Output of a DFT surrogate for possibly hypothetical materials (not first-principles results):

With ML-HSE06 hybrid DFT, we obtain for double perovskite Ba2DyReO6 (remark: 4f levels left out) a predicted band gap of 0.60 eV.